Ca₂ZrS₄ (Cmmm), at 300 kelvin
functional: ML-r2SCAN meta-GGA
isotopically pure lattice thermal conductivity: 6.0 W/(m K)

AcSbO4 (Pbcn)
functional: ML-r2SCAN meta-GGA
mean lattice thermal conductivity with one isotope of each element at 300 K by the Boltzmann equation in r2SCAN: 3.7 W/(m K)

Ba₁₆ZnHg₇S₂₄ (C2/m), at 300 kelvin
functional: ML-r2SCAN+rVV10
isotopically pure lattice thermal conductivity: 0.75 W/(m K)

C6H11NO3 (P21)
functional: ML-r2SCAN meta-GGA
mean lattice thermal conductivity with one isotope of each element at 300 K by the Boltzmann equation in r2SCAN: 1.60 W/(m K)

Mg₂CdOS₂ (Cmc2₁)
functional: ML-r2SCAN meta-GGA
mean lattice thermal conductivity with one isotope of each element at 300 K by the Boltzmann equation in r2SCAN: 7.6 W/(m K)

TbHP₄O₁₂ (P2₁/c)
functional: ML-r2SCAN meta-GGA
mean lattice thermal conductivity with one isotope of each element at 300 K by the Boltzmann equation in r2SCAN: 1.86 W/(m K)

Rh(SeO₃)F (P6₃), at 300 kelvin
functional: ML-r2SCAN meta-GGA
isotopically pure lattice thermal conductivity: 7.3 W/(m K)

KAl₂PSe₂ (P4̄m2), at 300 kelvin
functional: ML-r2SCAN meta-GGA
isotopically pure lattice thermal conductivity: 5.0 W/(m K)

Sr₆CaSn(BO₃)₆ (R3̄), temperature: 300
functional: ML-r2SCAN meta-GGA
mean lattice thermal conductivity with one isotope of each element at 300 K by the Boltzmann equation in r2SCAN: 1.64 W/(m K)

Na4Sc3AlS8 (R-3m), at 300 K
functional: ML-r2SCAN meta-GGA
isotopically pure lattice thermal conductivity: 3.4 W/(m K)

Rb₂InNpO₆ (Fm3̄m), at 300 kelvin
functional: ML-r2SCAN meta-GGA
isotopically pure lattice thermal conductivity: 5.9 W/(m K)

Ba₂Ca(BO₃)₂ (R3̄m), at 300 kelvin
functional: ML-r2SCAN meta-GGA
isotopically pure lattice thermal conductivity: 1.93 W/(m K)

BiMnF₆ (P2₁/c), at 300 kelvin
functional: ML-r2SCAN+U
isotopically pure lattice thermal conductivity: 1.35 W/(m K)

Nb3SCl7 (P3m1), at 300 K
functional: ML-r2SCAN+rVV10
isotopically pure lattice thermal conductivity: 6.3 W/(m K)

CaTiO3 (Imma), at 300 K
functional: ML-r2SCAN meta-GGA
isotopically pure lattice thermal conductivity: 3.7 W/(m K)

UOCl₃ (P4₂/mnm), at 300 kelvin
functional: ML-r2SCAN+rVV10
isotopically pure lattice thermal conductivity: 2.20 W/(m K)